Estimated by a model fitted to DFT

When the first-neighbour pair formed by N at a site normally held by O and a single Mn interstitial in monoclinic ZrO2 is calculated with ML-HSE06 (remark: shallow levels aren't counted), the +2/+1 ionization level above the VBM is 2.45 eV. When vacancy-mediated Zn_C (V_C partner) carrying total charge +2 in SiC (4H) is calculated with ML-estimated r2SCAN, the activation energy for migration is 4.31 eV. We ran ML-estimated HSE06 on the Na_Al-C_i complex in alpha-Al2O3 and found that its binding energy with pair and constituents neutral is 6.31 eV. When Mg on Hf's site next to interstitial Mn in o-HfO2 [Pca21] is calculated with ML-predicted HSE06, the pair binding energy (Mg_Hf(-2) + Mn_i(+2) → Mg_Hf–Mn_i(0)) is 1.64 eV. When the B_Hf-Hf_Zr pair in HfZrO4 [Pc] (an ordered alloy) is calculated with ML-HSE06 (remark: shallow levels aren't counted), the E(+2/+1) − E_VBM is 0.59 eV. We ran surrogate r2SCAN on Lu(i) in the +3 charge state in zinc-blende GaAs and found that its hopping barrier for long-range diffusion is 1.71 eV. When a Mo atom occupying an Al site next to interstitial N in wurtzite AlN [P63mc] is calculated with ML-predicted HSE06 (remark: shallow levels aren't counted), the location of ε(+3/+2) above the valence band edge is 0.25 eV. We ran ML-HSE06 on P on Si's site next to Y on Si's site in α-quartz SiO2 (remark: shallow levels aren't counted) and found that its (0/-2) level measured from the valence band maximum is 6.66 eV. When Li occupying one Si site as a nearest neighbour of Ca occupying one Si site in sinoite (Si2N2O) is calculated with estimated HSE06 (remark: shallow levels aren't counted), the E(-2/-3) − E_VBM is 3.38 eV. When I on N's site next to interstitial H in BN [F-43m] is calculated with ML-estimated HSE06 (remark: shallow levels aren't counted), the ε(+3/+1) − E_V is 2 eV. When a complex of Pd replacing a Si atom and a Cl_i interstitial in diamond cubic Si [Fd-3m] is calculated with ML-predicted HSE06, the binding energy (positive if they attract) (Pd_Si(0) + Cl_i(+1) → Pd_Si–Cl_i(+1)) is 0.98 eV. When Ga_int^+1 in TiO2 (anatase) is calculated with ML-predicted HSE06, the hopping barrier for long-range diffusion is 0.92 eV.